Interstitial Sr (Sr_i) in strontium aluminum oxide (Sr2Al6O11) [Pnnm, No. 58] (in the growth regime where the defect forms most readily) was studied in ML-r2SCAN with HSE06 band edges (remark: further charges may be stable), where its formation energy with the Fermi level at midgap equals 0.48 eV.
S vacancy in Rb4Ce3YS8 [R-3m] (in the growth that favours it most) was studied in ML-r2SCAN with HSE06 band edges (remark: further charges may be stable), where its formation energy with the Fermi level at midgap equals 0.89 eV.
Within ML-r2SCAN+rVV10 with HSE06 band edges, a missing S atom (VS) in magnesium zinc sulfide (Mg2ZnS3) [Cc, No. 9] (in the growth regime where the defect forms most readily) (remark: further charges may be stable) is found to have a formation energy with the Fermi level at midgap of 2.34 eV.
Within ML-r2SCAN with HSE06 band edges, O on Mg's site in Mg31SnO32 [Pm-3m] (in the growth that favours it most) (remark: further charges may be stable) is found to have a formation energy with the Fermi level at midgap of 2.97 eV.
Within ML-r2SCAN with HSE06 band edges, Pb on Zr's site in PbZrO3 [I4/m] (in the growth that favours it most) (remark: further charges may be stable) is found to have a formation energy with the Fermi level at midgap of 0.91 eV.
A Si-for-Ga substitution (SiGa) in lanthanum gallate [Pnma, No. 62] (in the growth regime where the defect forms most readily) was studied in ML-r2SCAN with HSE06 band edges (remark: further charges may be stable), where its formation energy with the Fermi level at midgap equals 0.47 eV.
Within ML-r2SCAN with HSE06 band edges, a missing La atom (VLa) in strontium lanthanum zinc oxide (SrLa2ZnO5) [I4/mcm, No. 140] (in the growth regime where the defect forms most readily) (remark: further charges may be stable) is found to have a formation energy with the Fermi level at midgap of -0.06 eV.
Within ML-r2SCAN with HSE06 band edges, a missing O atom (Va_O) in Eu3V2C6N4O6 [Pmm2, No. 25] (in the growth regime where the defect forms most readily) (remark: further charges may be stable) is found to have a formation energy with the Fermi level at midgap of 2.00 eV.
Within ML-r2SCAN with HSE06 band edges, a Li-for-Hg substitution (LiHg) in Cu2HgGeS4 [I-42m, No. 121] (in the growth regime where the defect forms most readily) (remark: further charges may be stable) is found to have a formation energy with the Fermi level at midgap of 0.17 eV.
Within ML-r2SCAN with HSE06 band edges, a N-for-O substitution (NO) in Ba8Ta7NbRe8O56 [I41/a, No. 88] (in the growth regime where the defect forms most readily) (remark: further charges may be stable) is found to have a formation energy with the Fermi level at midgap of 3.31 eV.
A F-on-O antisite (FO) in rhombohedral samarium oxyfluoride (in the growth regime where the defect forms most readily) was studied in ML-r2SCAN with HSE06 band edges (remark: further charges may be stable), where its formation energy with the Fermi level at midgap equals -1.43 eV.
Within an ML model of the study of a defect (r2SCAN, against HSE06's band edges), Ni on Mg's site in Mg4ZnO5 [I4/m] (remark: further charges may be stable) is found to have a defect formation energy E_f (E_F at midgap, most favorable chemical potentials) of 0.15 eV.